Machine-learning estimates, not calculations

{"formula": "α-Al2O3", "sg": "R-3c", "case": "first-neighbour pair formed by Nb substituting for Al and the Nb_Al substitutional defect", "xc": "ML-predicted HSE06", "binding energy of the complex formed via Nb_Al(+1) + Nb_Al(+2) → Nb_Al–Nb_Al(+3) [eV]": -0.55}
{"formula": "hexagonal La2O3", "case": "Si on the La sublattice with one Be atom in place of a host La atom as its nearest neighbour", "xc": "ML-estimated HSE06", "binding energy (positive if they attract) (Be_La(+1) + Si_La(+1) → Be_La–Si_La(+2)) [eV]": 0.68}
{"formula": "Y2O3", "sg": "Ia-3", "case": "Se migration by the vacancy mechanism, bixbyite, on O's site, paired with a vacancy of O, charge +2", "xc": "estimated r2SCAN", "long-range migration barrier [eV]": 2.11}
{"formula": "AlN", "case": "+3 state of interstitial Y atoms, wurtzite", "xc": "ML-r2SCAN", "long-range migration barrier [eV]": 1.62}
{"formula": "InGaZnO4", "sg": "P2/m", "case": "Hf on In's site next to S on O's site, an ordered alloy", "xc": "ML-estimated HSE06", "complex binding energy, Hf_In(+1) + S_O(0) → Hf_In–S_O(+1) [eV]": -0.15}
{"formula": "m-HfO2", "case": "nearest-neighbour configuration of an extra K atom between lattice sites and substitutional Sc on the Hf site", "xc": "surrogate HSE06", "remark": "shallow levels aren't counted", "transition level below conduction band (+1/0) [eV]": 5.33}
{"formula": "4H-SiC", "case": "nearest-neighbor pair of interstitial Li and a missing C atom", "xc": "estimated HSE06", "energy lowering upon pairing, v_C(+1) + Li_i(+1) → v_C–Li_i(+2) [eV]": 0.8}
{"formula": "h-BN", "sg": "P63/mmc", "case": "W_B-Mn_i complex", "xc": "ML-HSE06", "remark": "shallow levels aren't counted", "E_C − ε(+4/+2) [eV]": 4.66}
{"formula": "β-Si3N4", "case": "complex of Al occupying one Si site and interstitial Be at nearest-neighbour separation", "xc": "ML-estimated HSE06", "Fermi-level-dependent binding energy at the valence band's top [eV]": 1.11}
{"formula": "HfZrO4", "sg": "Pc", "case": "Li_i interstitial beside rhenium in place of one zirconium atom, an ordered alloy", "xc": "ML-HSE06", "binding energy of the pair in charge state -3 [eV]": 1.02}
{"formula": "diamond cubic Si", "sg": "Fd-3m", "case": "Cr_i-Mn_i pair", "xc": "surrogate HSE06", "pair binding energy at total charge +2 [eV]": 0.35}
{"formula": "cuprite Cu2O", "case": "interstitially diffusing P in the +5 charge state", "xc": "ML-HSE06", "activation energy for migration [eV]": 1.39}
{"formula": "tetragonal ZrO2", "case": "mobile interstitial Sb, q = +3", "xc": "ML-r2SCAN", "hopping barrier for long-range diffusion [eV]": 2.05}
{"formula": "WS2", "sg": "P63/mmc", "case": "P(i) in charge state +1, bulk 2H", "xc": "ML-estimated r2SCAN", "migration enthalpy [eV]": 1}
{"formula": "zinc-blende ZnTe", "case": "one Cl atom in place of a host Te atom and S substituting for Te on neighbouring sites", "xc": "ML-HSE06", "neutral complex dissociation energy [eV]": 0.18}
{"formula": "ZnO", "sg": "P63mc", "case": "Fe interstitial in charge state +1, wurtzite", "xc": "ML-predicted r2SCAN", "energy barrier for diffusion (excluding formation) [eV]": 0.51}
{"formula": "litharge-type SnO", "case": "V_O defect in the first coordination shell of the S-on-O substitution", "xc": "surrogate HSE06", "remark": "shallow levels aren't counted", "transition level above valence band (+2/0) [eV]": 0.32}
{"formula": "zinc-blende InP", "case": "Re substituting for In and Cl occupying one P site side by side", "xc": "ML-HSE06", "remark": "shallow levels aren't counted", "+2/+1 level below the conduction band minimum [eV]": 0.4}
{"formula": "WSe2", "case": "interstitial Br atoms [-1], bulk 2H", "xc": "ML-HSE06", "migration enthalpy [eV]": 1.28}
{"formula": "wurtzite GaN", "case": "complex of La replacing a Ga atom and substitutional Mo on the Ga sublattice", "xc": "ML-estimated HSE06", "binding energy (Fermi level at mid-gap) [eV]": 0.26}
{"formula": "zinc-blende GaAs", "case": "1NN complex of interstitial Li with one As atom in place of a host Ga atom", "xc": "ML-predicted HSE06", "binding energy with the Fermi level at the conduction band's bottom [eV]": 0.37}
{"formula": "α-quartz SiO2", "case": "Sr_Si substitution beside an Al_Si substitution", "xc": "surrogate HSE06", "remark": "shallow levels aren't counted", "0/-1 thermodynamic level below the CBM [eV]": 5.57}
{"formula": "bixbyite In2O3", "case": "Be at a site normally held by In as a nearest neighbour of a single O interstitial", "xc": "estimated HSE06", "remark": "shallow levels aren't counted", "CBM-referenced depth of ε(0/-1) [eV]": 0.83}
{"formula": "zinc-blende SiGe", "case": "S occupying one Ge site and substitutional Be on the Si site on neighbouring sites, an ordered alloy", "xc": "estimated HSE06", "energy gain upon Be_Si(-2) + S_Ge(+2) → Be_Si–S_Ge(0) [eV]": 1.91}